Surrogate-model predictions

crystal  method  remark  ideal work of separation [J/m2]
Mg$_2$SiO$_4$(100) [Pnma] on Cu$_2$CdSiS$_4$(110) [Pmn2$_1$]  estimated r2SCAN+rVV10  -  0.64
Nb$_2$B$_3$(111) [Cmcm] on K$_2$O(111) [Fm-3m]  estimated r2SCAN+rVV10  this method failed a lab check: work of separation  1.36
GeSe(100) [Pnma] on HoNiSb(110) [F-43m]  estimated r2SCAN+rVV10  -  1.05
TaMoN(001) [P4/nmm] on 6H SiC(10-10)  estimated r2SCAN+rVV10  this method failed a lab check: work of separation  2.07
O-terminated PdCoO$_2$(0001) (delafossite structure)/Zn(0001) interface  estimated r2SCAN+rVV10  this method has passed no lab check, and failed one on pairs that react  2.86
Nb$_3$B$_4$(001) [Immm] on PrH$_2$(111) [Fm-3m]  estimated r2SCAN+rVV10  -  2.55
Cmcm CrB(111) on P6222 TaGe2(10-10)  estimated r2SCAN+rVV10  -  3.67
Si$_2$N$_2$O(110) (sinoite structure)/NiAl(110) interface  estimated r2SCAN+rVV10  this method failed its lab check  1.65
TaNi$_2$(110) [I4/mmm] on YMg(110) [Pm-3m]  estimated r2SCAN+rVV10  -  3.12
PrPt$_2$(110) [Fd-3m] on WSi$_2$(001) [I4/mmm]  estimated r2SCAN+rVV10  -  3.57
P63/mmc Ti3SiC2(10-12) on I41/amd Mo2N(001)  estimated r2SCAN+rVV10  -  3.89
I4/mmm PbF4(001) on Fd-3m C(110)  estimated r2SCAN+rVV10  -  2.08
MoP(10-10) [P-6m2] on TaC(100) [Fm-3m]  estimated r2SCAN+rVV10  -  2.18
V$_3$Si(100) [Pm-3n] on Zr$_2$Si(001) [I4/mcm]  estimated r2SCAN+rVV10  -  4.23
Cu(100) [Fm-3m] on SrPo(100) [Fm-3m]  estimated r2SCAN+rVV10  this method failed a lab check: work of separation  1.13
ThN(111) [Fm-3m] on LiNbO$_3$(11-20) [R3c]  estimated r2SCAN+rVV10  this method failed a lab check: work of separation  2.7
Nb$_3$B$_2$(111) [P4/mbm] on Cr$_3$C$_2$(101) [Pnma]  estimated r2SCAN+rVV10  -  5.12
WB(001) [I4$_1$/amd] on BaNbO$_3$(110) [Pm-3m]  estimated r2SCAN+rVV10  -  1.62
P63/mmc Tb(10-11) on P-3m1 Hf2N2S(0001)  estimated r2SCAN+rVV10  this method failed a lab check: work of separation  2.97
SnSb$_2$Te$_4$(0001) [R-3m] on Sr$_3$GaN$_3$(0001) [P6$_3$/m]  estimated r2SCAN+rVV10  -  0.6
KErTe$_2$(10-14) [R-3m] on ScNiBi(110) [F-43m]  estimated r2SCAN+rVV10  -  0.99
CaSnO$_3$(10-14) [R-3] on YScO$_3$(001) [Pnma]  estimated r2SCAN+rVV10  -  2.46
P-6m2 MoC(11-20) on Pnma Ni2Si(101)  estimated r2SCAN+rVV10  -  4.03
MgTe(10-10) [P6$_3$mc] on MgS(100) [Fm-3m]  estimated r2SCAN+rVV10  -  0.39
Ti$_3$B$_4$(001) [Immm] on CaNb$_2$O$_4$(010) [Pbcm]  estimated r2SCAN+rVV10  this method failed a lab check: work of separation  0.73
P-3m1 Ti2O(01-11) on Imm2 Cu2GeTe3(010)  estimated r2SCAN+rVV10  -  1.7
Ir(111) [Fm-3m] on GdTaO$_4$(010) [P2/c]  estimated r2SCAN+rVV10  this method failed a lab check: work of separation  1.04
Y$_2$BiO$_2$(001) [I4/mmm] on ZrPtGe(001) [Pnma]  estimated r2SCAN+rVV10  -  2.59
NbSe$_2$(0001) [P6$_3$/mmc] on Sr$_2$NI(0001) [R-3m]  estimated r2SCAN+rVV10  this method failed a lab check: work of separation  0.17
Pnma GdAlO3(001) on F-43m GaP(110)  estimated r2SCAN+rVV10  -  1.62
Si$_3$N$_4$(10−10) (β-silicon nitride structure)/Sr(111) interface  estimated r2SCAN+rVV10  this method failed its lab check  1.42
NbIr(101) [P4/mmm] on TiSi(001) [Pnma]  estimated r2SCAN+rVV10  -  3.84